Properties predicted by machine learning for materials that may not exist (not first-principles results).

| formula | method | shortest interatomic distance across the interface [Å] |
|---|---|---|
| P63/mmc Ru(0001) on P-4m2 InGaAs2(100) [zincblende (110)] | ML-r2SCAN+rVV10 | 2.40 |
| Ba₂ZnN₂(110) [I4/mmm] on top of NbSb₂(001) [C2/m] | ML-r2SCAN+rVV10 | 2.03 |
| TiW(100) [Fd3̄m] [bcc (100)] on top of MoP₂(010) [Cmc2₁] | ML-r2SCAN+rVV10 | 2.34 |
| SrH₂(100) [Pnma] on top of MgO(100) [Fm3̄m], fit 2 | ML-r2SCAN+rVV10 | 2.00 |
| AgAlS₂(110) [I4̄2d] on top of Np(001) [Pnma] | ML-r2SCAN+rVV10 | 2.56 |
| Cs₂PtCl₆(110) [Fm3̄m] on top of Ge₂ON₂(110) [Cmc2₁] | ML-r2SCAN+rVV10 | 2.34 |
| C2/m Ni3Sn4(100) on I41/amd Mo2N(100), fit 2 | ML-r2SCAN+rVV10 | 1.98 |
| MoP(101̄0) [P6̄m2] on top of Mg(101̄0) [P6₃/mmc] | ML-r2SCAN+rVV10 | 2.48 |
| K₂Se(110) [Fm3̄m] on top of AlF₃(101̄4) [R3̄c] | ML-r2SCAN+rVV10 | 2.37 |
| Im-3m Mo(100) on Pbca ZnAs(100) | ML-r2SCAN+rVV10 | 2.54 |
| NdGa₂(101̄2) [P6/mmm] on top of Sn(100) [I4₁/amd] | ML-r2SCAN+rVV10 | 2.81 |
| P6/mmm YSi2(10-10) on Pnma TiSi(110) | ML-r2SCAN+rVV10 | 2.35 |
| BN(110) [F4̄3m] on top of SrWO₄(112) [I4₁/a], fit 2 | ML-r2SCAN+rVV10 | 1.47 |
| LiF(100) [Fm3̄m] on top of Te(101̄0) [P3₁21] | ML-r2SCAN+rVV10 | 3.09 |
| NaH(100) [Fm3̄m] on top of GaAsO₄(0001) [P3₁21], fit 3 | ML-r2SCAN+rVV10 | 1.63 |
| Fe(110) [Im3̄m] on top of ScF₃(100) [Pm3̄m] | ML-r2SCAN+rVV10 | 2.03 |